Properties predicted by machine learning for known or invented materials (not calculations):

compound, space group, case, method, remark, (0/1−) level relative to the valence band maximum [eV]
Zn2Si2AsP3, #5, P-site O, ML-HSE06, further charges may be stable, 1.35